Surrogate-model predictions.

Calculations on P-1 Ca2V2O7(001) on Fd-3m Ge(110), fit 2 with ML-r2SCAN+rVV10 with HSE06 band edges yield an E_v(film) - E_v(substrate) of -4.11 eV.

With ML-r2SCAN+rVV10 with HSE06 band edges, we obtain for the tetragonal HgCdTe2 (100) [zincblende (110)]/hexagonal Al5C3N (0001) heterojunction an E_v(film) - E_v(substrate) of 0.23 eV.

Calculations on the cubic CdSe (110)/cubic SrTiO3 (110) heterojunction with ML-r2SCAN+rVV10 with HSE06 band edges yield an E_v(film) - E_v(substrate) of 1.61 eV.

Calculations on Pmn21 AgCu2PS4(110) on P4/nmm ThOS(001) with ML-r2SCAN+rVV10 with HSE06 band edges yield an E_v(film) - E_v(substrate) of 0.94 eV.

Calculations on the cubic SrO (100)/hexagonal WSe2 (0001) heterojunction with ML-r2SCAN+rVV10 with HSE06 band edges yield an E_v(film) - E_v(substrate) of -0.14 eV.

Calculations on I-42m Cu2HgGeS4(110) on Fm-3m PaTe(100) with ML-r2SCAN+rVV10 with HSE06 band edges yield an E_v(film) - E_v(substrate) of -0.29 eV.

With ML-r2SCAN+rVV10 with HSE06 band edges, we obtain for the NaCl-type KH (110)/orthorhombic PbO (100) heterojunction an E_v(film) - E_v(substrate) of 0.45 eV.

With ML-r2SCAN+rVV10 with HSE06 band edges, we obtain for the chalcopyrite AgInTe2 (110)/monoclinic BiVO4 (010) heterojunction an E_v(film) - E_v(substrate) of 2.45 eV.

With ML-r2SCAN+rVV10 with HSE06 band edges, we obtain for the trigonal Tm2O2S (01-11)/tetragonal Na2HgO2 (110) heterojunction (remark: 4f levels left out) an E_v(film) - E_v(substrate) of 1.30 eV.

Calculations on the orthorhombic CaSnO3 (100)/tetragonal Pb2ZrTiO6 (110) [perovskite (100)] heterojunction with ML-r2SCAN+rVV10 with HSE06 band edges yield an E_v(film) - E_v(substrate) of -1.39 eV.

Calculations on the cubic Ba2MgWO6 (100)/SiO2 (001) [I-42d] heterojunction with ML-r2SCAN+rVV10 with HSE06 band edges yield an E_v(film) - E_v(substrate) of 2.01 eV.

With ML-r2SCAN+rVV10 with HSE06 band edges, we obtain for the 4H-CdBr2 (0001) [4H polytype]/tetragonal Ag4SiO4 (101) heterojunction an E_v(film) - E_v(substrate) of -2.50 eV.

With ML-r2SCAN+rVV10 with HSE06 band edges, we obtain for F-43m InP(100) on F-43m ZnTe(100), fit 2 an E_v(film) - E_v(substrate) of -0.43 eV.

Calculations on the rhombohedral Sr3P2O8 (0001)/trigonal CaCd2P2 (0001) heterojunction with ML-r2SCAN+rVV10 with HSE06 band edges yield an E_v(film) - E_v(substrate) of -3.01 eV.

With ML-r2SCAN+rVV10 with HSE06 band edges, we obtain for the orthorhombic Ag2BaSnS4 (001)/orthorhombic Gd3GaO6 (110) heterojunction (remark: 4f levels left out) an E_v(film) - E_v(substrate) of 2.29 eV.

Calculations on the cubic Ar (100)/tetragonal AlInAs2 (100) [zincblende (110)] heterojunction with ML-r2SCAN+rVV10 with HSE06 band edges yield an E_v(film) - E_v(substrate) of -5.84 eV.

Calculations on Fm-3m Rb2PtCl6(111) on R-3c RhF3(10-14) with ML-r2SCAN+rVV10 with HSE06 band edges yield an E_v(film) - E_v(substrate) of -0.64 eV.

With ML-r2SCAN+rVV10 with HSE06 band edges, we obtain for the orthorhombic BeSiN2 (010)/β-TeO3 (01-12) heterojunction an E_v(film) - E_v(substrate) of 1.14 eV.

Calculations on the trigonal Si3N4 (10-10)/hexagonal MoTe2 (0001) heterojunction with ML-r2SCAN+rVV10 with HSE06 band edges yield an E_v(film) - E_v(substrate) of -0.94 eV.

Calculations on the cubic ZnSe (100)/tetragonal InGaAs2 (100) [zincblende (110)] heterojunction with ML-r2SCAN+rVV10 with HSE06 band edges yield an E_v(film) - E_v(substrate) of -0.93 eV.

Calculations on the orthorhombic P2O5 (100)/TiO2 (100) [P42/mnm] heterojunction, fit 3 with ML-r2SCAN+rVV10 with HSE06 band edges yield an E_v(film) - E_v(substrate) of -2.77 eV.

With ML-r2SCAN+rVV10 with HSE06 band edges, we obtain for the rhombohedral RbSmS2 (0001)/trigonal Mg3Nb6O11 (10-10) heterojunction (remark: 4f levels left out) an E_v(film) - E_v(substrate) of 0.51 eV.

With ML-r2SCAN+rVV10 with HSE06 band edges, we obtain for Ia-3 La2O3(110) on P-4m2 Ga2AsP(100) [zincblende (110)] an E_v(film) - E_v(substrate) of -2.92 eV.

With ML-r2SCAN+rVV10 with HSE06 band edges, we obtain for the B1 CdO (100)/m-LaVO4 (010) heterojunction, fit 2 an E_v(film) - E_v(substrate) of 1.73 eV.